{"compound": "Ra2In3Cu3Ni12P3", "space_group": "P6/mmm, hexagonal", "method": "ML-DFT (r2SCAN)", "imaginary part of the interband dielectric function at 0.75 eV": 46.0}
{"compound": "silver titanium sulfide AgTiS2", "space_group": "R-3m, rhombohedral", "method": "ML-DFT (r2SCAN)", "imaginary part of the interband dielectric function at 0.75 eV": 7.3}
{"compound": "intermetallic V2CoSn", "space_group": "P4/mmm, tetragonal", "method": "ML-DFT (r2SCAN)", "imaginary part of the interband dielectric function at 0.75 eV": 31.8}
{"compound": "scandium manganese selenide Sc7Mn2Se2", "space_group": "Imm2, orthorhombic", "method": "ML-DFT (r2SCAN)", "imaginary part of the interband dielectric function at 0.75 eV": 34.5}
{"compound": "intermetallic Ag2Rh5Pd", "space_group": "Pbam, orthorhombic", "method": "ML-DFT (r2SCAN)", "imaginary part of the interband dielectric function at 0.75 eV": 110}
{"compound": "Mn3Al8B6C4", "space_group": "I4/mmm, tetragonal", "method": "ML-DFT (r2SCAN)", "imaginary part of the interband dielectric function at 0.75 eV": 18.6}
{"compound": "scandium gold carbide Sc3AuC", "space_group": "I4/mcm, tetragonal", "method": "ML-DFT (r2SCAN)", "imaginary part of the interband dielectric function at 0.75 eV": 21.6}
{"compound": "intermetallic Au2ZnIn4Al3", "space_group": "P-4m2, tetragonal", "method": "ML-DFT (r2SCAN)", "imaginary part of the interband dielectric function at 0.75 eV": 59}